README: all listed values are machine-learned estimates of what the stated method would give and should not be cited as calculations or measurements. Some random noise has been added.

For a film of Al3Sc(111) on IrO2(110) (rutile structure) with 3.3 atoms of F per square nanometre at the interface (remark: not checked against measurements), ML-predicted r2SCAN gives the relaxed separation work as 3.25 J/m².
In this work, the relaxed work of adhesion for an overlayer of Sb(0001) on AlN(11-20) (wurtzite structure) with 1.14 ML of O at the buried interface (remark: this method failed its lab check) at the ML-predicted r2SCAN+rVV10 level is 0.6 J/m².
Note that the ML-predicted r2SCAN+rVV10 work of separation (relaxed, with the impurity staying on whichever surface gives the lower energy) for TiN(001) bonded to MgO(110) (rock salt structure) with Cr at 5.4 atoms per nm² in between (remark: this method failed a lab check: a work of adhesion's change between two substrates) is 1.9 J/m².
The ML-predicted r2SCAN data give the separation energy per unit area (after relaxation, impurity kept on the side that minimizes the energy) for the Ag(001)/Ta-ended 211 MAX-type Ta2AlC(0001) stack with Mn at a dose of 4.1e14 cm^-2 between the layers (remark: not checked against measurements) as about 2.62 J/m2.
The value we adopt for the ML-predicted r2SCAN+rVV10 relaxed work of separation (impurity left on the energetically preferred surface) of the interface between Sb(0001) and Ti-ended Ti2SnC(0001) (211 MAX structure) containing 4.8 atoms of H per square nanometre (remark: this method has passed no lab check, and failed one on pairs that react) is about 1.54 J/m2.
If you need the relaxed work of adhesion for Sb(0001)/Re-ended ReB2(0001) (rhenium diboride structure) with 1.71 ML of Cl between film and substrate (remark: not checked against measurements), ML-predicted r2SCAN gives 0.03 J/m².
If you need the interfacial work of separation (both surfaces relaxed, impurity retained by the one that binds it more strongly) for Cu(111) on Ru-ended caesium chloride-type RuSi(111) with Ti at an areal density of 2.0 nm^-2 where the two meet (remark: this method has passed no lab check, and failed one on pairs that react), ML-predicted r2SCAN+rVV10 gives 3.1 J/m².
ML-predicted r2SCAN film-substrate work of separation (including relaxation, with the impurity remaining on the surface where it is more stable) for the interface between W(110) and Pd2Si(11-21) (Fe2P structure) containing B at a coverage of 0.12 ML (remark: not checked against measurements): 3.37 J/m².
